Estimates, from a fitted model

Columns: ML-estimated elastic modulus [GPa]; ML-estimated formation enthalpy [eV atom⁻¹]
Ca1 Ga2 Si2: 100 -0.33
B2 Mg1 Pt2: 180 -0.42
La$_{0.76}$Nd$_{0.24}$B$_{6}$: 290 -0.52
MnH4C4O6: 34 -1.00
Ti0.12V0.88C: 470 -0.57
Ce2.7Gd0.3SnN0.95: 110 -1.13
H$_{12}$AgC$_{4}$N: 15 -0.06
KAsPbO4: 50 -1.67